CFN2Y [P2_1/m] | ML-r²SCAN shifted to the HSE06 gap | real part of the complex refractive index at 589 nm: 2.02
AgCdF4 [I4_1/a] | ML-r²SCAN shifted to the HSE06 gap | real part of the complex refractive index at 589 nm: 1.93
Ca3PN [P4/mbm] | ML-r²SCAN shifted to the HSE06 gap | real part of the complex refractive index at 589 nm: 2.95
HN3Nd2Ti [Immm] | ML-r²SCAN shifted to the HSE06 gap | real part of the complex refractive index at 589 nm: 3.57
RuSTe [P4/n] | ML-r²SCAN shifted to the HSE06 gap | real part of the complex refractive index at 589 nm: 4.97
CrSnF7 [I-4] | ML-r²SCAN+U shifted to the HSE06 gap | real part of the complex refractive index at 589 nm: 1.55
NaSrIrH6 [Cmc21] | ML-r²SCAN shifted to the HSE06 gap | real part of the complex refractive index at 589 nm: 1.95
Cr4O19RuSr3Tl4 [R-3m] | ML-r²SCAN shifted to the HSE06 gap | real part of the complex refractive index at 589 nm: 2.53
CdO4Zn3 [Pmn2_1] | ML-r²SCAN+rVV10 shifted to the HSE06 gap | real part of the complex refractive index at 589 nm: 2.21
HgO11Ta4 [Ima2] | ML-r²SCAN shifted to the HSE06 gap | real part of the complex refractive index at 589 nm: 2.26
C2Cs2MoO4Se5 [P-1] | ML-r²SCAN shifted to the HSE06 gap | real part of the complex refractive index at 589 nm: 2.46
F6Na2PdSr [C2/m] | ML-r²SCAN shifted to the HSE06 gap | real part of the complex refractive index at 589 nm: 1.49
BaCuF5 [Immm] | ML-r²SCAN shifted to the HSE06 gap | real part of the complex refractive index at 589 nm: 1.76
BaO4PRb [P2_1/m] | ML-r²SCAN+rVV10 shifted to the HSE06 gap | real part of the complex refractive index at 589 nm: 1.65
Br4CaGe [C2/m] | ML-r²SCAN+rVV10 shifted to the HSE06 gap | real part of the complex refractive index at 589 nm: 2.20
Rb5Mo4O14F [C2/c] | ML-r²SCAN shifted to the HSE06 gap | real part of the complex refractive index at 589 nm: 1.82
GaTeCl [P21/c] | ML-r²SCAN+rVV10 shifted to the HSE06 gap | real part of the complex refractive index at 589 nm: 2.58
Ba3B2O5Cl2 [I4/mmm] | ML-r²SCAN shifted to the HSE06 gap | real part of the complex refractive index at 589 nm: 1.74
Ag2F7NiSc [Imm2] | ML-r²SCAN shifted to the HSE06 gap | real part of the complex refractive index at 589 nm: 1.60
Cr12H36Cl8N6O2Pd3 [P-1] | ML-r²SCAN+rVV10 shifted to the HSE06 gap | real part of the complex refractive index at 589 nm: 2.19
GdS6Sc2Tl2 [C2/m] | ML-r²SCAN+rVV10 shifted to the HSE06 gap | real part of the complex refractive index at 589 nm: 2.87
ClLuO4W [P-1] | ML-r²SCAN shifted to the HSE06 gap | real part of the complex refractive index at 589 nm: 1.95
As2CaO8Zr [C2/m] | ML-r²SCAN shifted to the HSE06 gap | real part of the complex refractive index at 589 nm: 1.79
Rb2S3TeY2 [P3m1] | ML-r²SCAN+rVV10 shifted to the HSE06 gap | real part of the complex refractive index at 589 nm: 2.42